Surrogate-model predictions

ML-predicted r2SCAN+rVV10 gives Pnma CaTiO3(100) on Pm-3m LaAlO3(110) a work of separation (WoS) of 3.33 J/m².
ML-predicted r2SCAN+rVV10 predicts that cubic YbHg(110) on cubic ZrC(100) has a work of separation (WoS) of 1.72 J/m².
ML-predicted r2SCAN+rVV10 predicts that skutterudite IrAs3(110) on orthorhombic BaMgF4(010) has a work of separation (WoS) of 0.59 J/m².
ML-predicted r2SCAN+rVV10 predicts that hexagonal NbAu2(10-10) on cubic PtSn2(110) has a work of separation (WoS) of 2.85 J/m².
ML-predicted r2SCAN+rVV10 predicts that cubic Ir(100) on ilmenite-type CaSnO3(10-14) (remark: this method failed a lab check: work of separation) has a work of separation (WoS) of 2.04 J/m².
ML-predicted r2SCAN+rVV10 predicts that Pm-3m CoAl(110) on P-3m1 HfTe2(0001) has a work of separation (WoS) of 0.82 J/m².
ML-predicted r2SCAN+rVV10 gives cubic MgAu(100) on trigonal La2O2S(01-11) (remark: this method failed a lab check: work of separation) a work of separation (WoS) of 0.95 J/m².
ML-predicted r2SCAN+rVV10 gives hexagonal ScTe(10-10) on 1T-PtTe2(0001) a work of separation (WoS) of 0.35 J/m².